crystal	space group	theory	interband ε$_2$ at 3 eV
Bi$_3$Sb	No. 160	ML-r2SCAN+rVV10	11
Ca$_3$EuCo$_6$Ni$_2$Sb$_8$	No. 189	ML-r2SCAN	10
Y$_2$Ru$_2$Si$_2$C	No. 12	ML-r2SCAN	13
Sr$_2$Se$_2$Ga$_3$	No. 12	ML-r2SCAN	8
Ir$_2$ZnSb	No. 63	ML-r2SCAN	12
Hf$_2$IrPd	No. 12	ML-r2SCAN	13
Ti$_2$RuPt	No. 131	ML-r2SCAN	22
Cr2FePd6RuRh2	P-62m	ML-r2SCAN	16
Sc4BiSe3	Cmmm	ML-r2SCAN	7.6
Zr5Ge4	I4/mmm	ML-r2SCAN	14
LaNi$_4$Sc$_6$	No. 59	ML-r2SCAN	14
Pt$_2$Ag$_{13}$	No. 65	ML-r2SCAN	5.9
Zr$_2$Ag$_3$Ga$_2$	No. 65	ML-r2SCAN	13
Ca$_3$Pt$_2$Ni$_3$	No. 189	ML-r2SCAN	11
Lu$_2$Ir$_3$B$_6$	No. 65	ML-r2SCAN	14
BaCaZnIn	No. 216	ML-r2SCAN	4.8
Mg7Al4Cu4Sn	P21/m	ML-r2SCAN	11
MnNiRuIn	No. 216	ML-r2SCAN	15
Ho2ScGe6	Amm2	ML-r2SCAN	16
O$_2$PdAg	No. 11	ML-r2SCAN	7.3
Ti$_4$Ag$_2$O	No. 227	ML-r2SCAN	14
LaSc$_2$Al	No. 123	ML-r2SCAN	11
Tc$_6$CoIr$_3$	No. 11	ML-r2SCAN	34
BaCu$_4$In$_2$	No. 140	ML-r2SCAN	11